# ML estimates (not simulated directly)

crystal & symmetry & theory & energy of cohesion [eV per atom] \\
\hline
TiWMoMn & F$\bar{4}$3m & ML-r²SCAN & 5.39 \\
GaCu9Al8 & P-3m1 & ML-r²SCAN & 3.87 \\
BaNiIn & I4/mcm & ML-r²SCAN & 3.24 \\
CdIn$_{2}$Se$_{2}$S$_{2}$ & Imma & ML-r²SCAN+rVV10 & 3.29 \\
PtY$_{2}$Se$_{4}$ & C2/m & ML-r²SCAN & 5.03 \\
Ba$_{2}$Ca$_{8}$Zn & C2/m & ML-r²SCAN & 2.01 \\
Rb$_{6}$ZnW$_{4}$O$_{16}$ & Fd$\bar{3}$m & ML-r²SCAN+rVV10 & 5.51 \\
Ca$_{4}$CrNi$_{3}$ & P2$_{1}$/m & ML-r²SCAN+rVV10 & 3.42 \\
Ge$_{3}$MgPt & C2/m & ML-r²SCAN & 4.07 \\
La$_{2}$MnSi$_{2}$Se$_{2}$ & Pnnm & ML-r²SCAN & 4.97 \\
InLi$_{2}$Ba$_{3}$Cu$_{2}$Pd$_{2}$Te$_{6}$ & Cmm2 & ML-r²SCAN & 3.68 \\
CsBaP & Pnma & ML-r²SCAN & 2.89 \\
Na$_{2}$Cu(CO$_{3}$)$_{2}$ & Fdd2 & ML-r²SCAN+rVV10 & 5.12 \\
Y$_{2}$Ag$_{3}$Sn & P6$_{3}$/mmc & ML-r²SCAN & 3.75 \\
C$_{7}$H$_{17}$EuO$_{11}$ & C2/m & ML-r²SCAN+rVV10 & 4.51 \\
Ti$_{6}$C$_{2}$ON$_{3}$ & C2/m & ML-r²SCAN & 6.90 \\
AlIn$_{2}$H$_{3}$Se$_{6}$ & I$\bar{4}$ & ML-r²SCAN+rVV10 & 3.23 \\
Na$_{4}$BaSrCaSi$_{2}$N$_{6}$ & C2 & ML-r²SCAN & 4.08 \\
Mg$_{5}$Ti$_{17}$Sb$_{6}$C$_{6}$N$_{10}$ & Amm2 & ML-r²SCAN & 5.75 \\
V$_{5}$AgSn$_{3}$ & Pm & ML-r²SCAN & 4.06 \\
Ni$_{3}$Ru$_{4}$Al & Pmmm & ML-r²SCAN & 5.39 \\
AgP$_{4}$N$_{7}$ & Pmn2$_{1}$ & ML-r²SCAN & 4.50 \\
Pt$_{2}$O$_{3}$ & Cm & ML-r²SCAN & 4.46 \\
TlCuZrTe$_{3}$ & Cmcm & ML-r²SCAN & 3.77 \\
USbPo$_{4}$ & C2/m & ML-r²SCAN+rVV10 & 3.29 \\
Ba$_{6}$LiH$_{9}$Br$_{4}$ & Pn$\bar{3}$ & ML-r²SCAN & 3.18 \\
Hf$_{2}$Zn$_{4}$GePt & P3m1 & ML-r²SCAN & 3.99 \\
Zr$_{4}$Co$_{2}$In$_{5}$ & P2/m & ML-r²SCAN & 4.41 \\
Sn6Nb5S16 & Cm & ML-r²SCAN+rVV10 & 4.76 \\
EuPtGa$_{3}$ & I4mm & ML-r²SCAN & 4.08 \\
Cu6ScO8 & P-1 & ML-r²SCAN & 4.50 \\
NiPt$_{3}$ & P$\bar{1}$ & ML-r²SCAN+rVV10 & 5.77 \\